These calculated values have been blurred a little, so none is exact

When one Be atom in place of a host Al atom next to the N vacancy in wurtzite AlN is calculated with approximate HSE06, the E_C − ε(+2/+1) is 3.93 eV.
When N on the O sublattice and the Mg_Al substitutional defect on neighbouring sites in rhombohedral LaAlO3 is calculated with approximate HSE06, the charge-conserving binding energy for Mg_Al(-1) + N_O(0) → Mg_Al–N_O(-1) is -0.16 eV.